Approximate values from a learned model for real and hypothetical materials (not calculations).

* MgHf₂O₅ (#63): ML-r2SCAN meta-GGA hole polaron binding 310 meV
* USb2O6 (P-1): ML-r2SCAN meta-GGA hole polaron binding 182 meV
* Na₂LiMg₂ZnH₉ (#17): ML-r2SCAN meta-GGA hole polaron binding 305 meV
* Fr₂BiH (#107): ML-r2SCAN meta-GGA hole polaron binding 39 meV
* Sr₆Zn₃SnPtO₁₂ (#5): ML-r2SCAN meta-GGA hole polaron binding 287 meV
* Ca2ZnZrS5 (Cmc21): ML-r2SCAN meta-GGA hole polaron binding 75 meV
* BaCaCeO₄ (#188): ML-r2SCAN meta-GGA hole polaron binding 248 meV
* ScTaCo₂Sb₂ (#31): ML-r2SCAN meta-GGA hole polaron binding 13.5 meV